Machine-learning estimates, not calculations

Calculations on the Ta_Ge-Cᵢ associate in hexagonal GeO₂ with surrogate HSE06 hybrid DFT (remark: shallow levels aren't counted) yield a transition level ε(+1/−1) measured from the VBM of 3.94 eV.
With ML-estimated HSE06 hybrid DFT, we obtain for P migration by the interstitial mechanism in SiC in P63mc (4H, charge +1) a migration barrier of 1.79 eV.
With ML-predicted HSE06 hybrid DFT, we obtain for a pair made of Ti substituting for Hf and a vanadium interstitial in monoclinic HfO₂ an association energy for (Ti_Hf-vanadiumᵢ)⁰ from Ti_Hf⁻¹ + vanadiumᵢ⁺¹ (> 0 is attractive) of 0.94 eV.
With ML-predicted HSE06 hybrid DFT, we obtain for the Li_Ga-Na_Ga associate in GaAs an association energy for (Li_Ga-Na_Ga)⁻⁴ from Li_Ga⁻² + Na_Ga⁻² (> 0 is attractive) of -1.18 eV.